Machine-learning estimates, not calculations

Compound & Space group & Case & Theory & E_B (neutral) [eV] \\
\hline
alpha-Al2O3 & R-3c & Ga on Al's site next to Nb on Al's site & ML-estimated HSE06 & 0.11 \\